Learned estimates of DFT results for real and hypothetical materials (not simulated directly):

| Compound | Space group | Case | Theory | Remark | Result |
|---|---|---|---|---|---|
| glassy Si0.4B0.38Al0.22O1.154N0.364 | - | - | ML-r²SCAN+rVV10 | a learned potential made the glass | density (d) 2.37 g/cm^3 |
| film of Sc (0001) on Ta-terminated Ta2N (10−11) | - | - | ML-r²SCAN+rVV10 | this method failed a lab check | ideal work of separation (W_sep) 3.93 J/m2 |
| ZrBiB3Sb4O15 | P312, no. 149 | - | ML-r2SCAN | - | electron effective mass 0.83 m0 |
| TiSn3O8 | Immm | Sb on Sn's site | ML-r²SCAN with HSE06 band edges | further charges may be stable | (0/-1) acceptor level above the valence band 3.68 eV |
| LaInS3 | P63cm | - | ML-HSE06 | - | formation energy from the elements -1.54 eV/atom |
| Zr3In4C6 | R-3m, no. 166 | - | ML-HSE06 | - | predicted bandgap 0.00 eV |
| In0.125Al0.5Ga0.375As0.25Sb0.75/In0.25Al0.75As0.4375Sb0.5625 on GaSb(001) | - | - | ML-HSE06 with spin–orbit coupling | this method failed a lab check | conduction band discontinuity ΔEc (positive if higher in In0.25Al0.75As0.4375Sb0.5625) 0.10 eV |
| a-SiO2 with a PdCo metal gate | - | - | ML-r2SCAN | a learned potential made the glass | unrelaxed W_sep 0.46 J/m2 |
| a-HfO2 with a crystalline W3TaN4 metal gate | - | - | ML-r2SCAN | a learned potential made the glass | unrelaxed W_sep 1.36 J/m2 |
| Cs2LiGePO5 | P-1, no. 2 | (102) facet | ML-RPBE | - | Ead of H using RPBE 0.91 eV |
| CoSi2 on H-terminated diamond(111) | - | - | ML-r2SCAN | - | interface energy 0.87 J/m2 |
| Ga0.9375In0.0625Sb/AlP0.1875As0.8125 interface on InP(001) | - | - | ML-HSE06 with spin–orbit coupling | this method failed a lab check | conduction band discontinuity ΔEc (positive if higher in AlAs0.8125P0.1875) -0.33 eV |